ML estimates for known or invented materials:

We ran ML-r2SCAN+rVV10 with HSE06 band edges on F-43m InP(110) on R-3m Ba3P2O8(0001) and found that its valence offset (film less substrate) is 0.69 eV.

When PbS4ThTl2 [P2/m] is calculated with ML-r2SCAN+rVV10, the hole mass is 0.37 m_e.

When V7Ga [P-4m2] is calculated with ML-PBEsol, the estimated band gap is 0.00 eV.

We ran ML-r2SCAN on NaLa(SO4)2 (sodium lanthanum sulfate) [P21/m] and found that its estimated band gap is 5.33 eV.

We ran ML-r2SCAN with HSE06's shift on amorphous Ge13Se80Te7 (remark: a learned potential made the glass; this method failed a lab check) and found that its estimated Tauc gap is 1.44 eV.

When a (01-1)-oriented surface of Al2BaSe6Si [P1] is calculated with ML-r2SCAN, the surface energy is 0.44 J/m2.

We ran ML-r2SCAN, quasi-harmonic to first order on LaZr2Ni9 [R-3m] and found that its mean linear thermal expansion at 300 K by r2SCAN is 10.5 10⁻⁶/K.

We ran ML-r2SCAN on an YCu2 contact on InGaP2(110) and found that its interface energy is -1.07 J/m².